| formula | space group | functional | result |
|---|---|---|---|
| Ag2PtSc3 (001) surface | P4/mmm | ML-r2SCAN | specific surface energy 1.36 J m⁻² |
| Cu2CdSrO4 | Amm2 | ML-r2SCAN | estimated VBM–CBM gap 0.83 eV |
| Y2Ba2S5 | C2/m | ML-r2SCAN+rVV10 | static dielectric constant ε_0 13.4 |
| Mg2Ge3O8 | P4_332 | ML-r2SCAN | ion-clamped dielectric constant (r²SCAN) 3.23 |